Estimates, from a fitted model

# ML-estimated second-order elastic constant C33 [GPa]; ML-estimated highest zone-centre phonon frequency [cm⁻¹]
B2 Ni2 O1 Sc1 319 800
Cr4 H1 La1 O14 52 1500
Fe0.97Ca0.03ZrO3 248 690
yttrium cobalt tin carbide (YCo₂Sn₂C) 224 570
cesium iron nickel chloride (CsFe₃NiCl₁₂) 27.9 400
Br1 Co1 F1 30.1 420
MgBrF 48.9 460
B2 H1 Ni2 Tm1 (I4/mmm, tetragonal) 300 1200
Sc3O4 300 630
Br1 F1 Sm1 38.3 300
F₂ 11.0 1100
magnesium barium oxide (Mg₀.₉Ba₀.₁O) (R3̄m, rhombohedral) 286 600
Os0.196Ru0.784Ba0.01Sr0.01CO3 160 1400
cesium indium selenide (Cs₃InSe₃) 34.6 210
CoGe2 272 270
potassium lithium chromium oxide (K₃LiCr₂O₈) 56 960